Surrogate-model predictions

ML-estimated r2SCAN+rVV10 run on Sn(100)/YTaO4(010) (M′-fergusonite structure) (remark: this method failed a lab check: a work of adhesion's change between two substrates) finished: W_sep = 0.44 J m⁻²
ML-estimated r2SCAN+rVV10 run on SrAg5(0001)/rhombohedral Al2O3(0001) (remark: this method failed a lab check: work of separation) finished: W_sep = 1.69 J m⁻²